Surrogate-model predictions

{"formula": "HfMo2(100) (Fd-3m)/scandium digermanide (010) (Cmcm) junction", "xc": "estimated r2SCAN+rVV10", "work of separation [J/m²]": 4.59}